Learned estimates of DFT results for real and hypothetical materials (not calculations)

ML-r²SCAN+rVV10 predicts that K2Rb3Pa5Se10O5 in R3m has a me* of 12.2 m0.
ML-r²SCAN+rVV10 predicts that amorphous Si66B34 oxide (remark: a learned potential made the glass) has a material density of 2.08 g cm⁻³.
ML-r2SCAN meta-GGA gives YCaGa in P-62m a Drude plasma energy ħΩ_p of 0.91 eV.
ML-r²SCAN+rVV10 predicts that AlTl5ZnGe2Bi in P3m1 has a ΔHf of 0.09 eV/atom.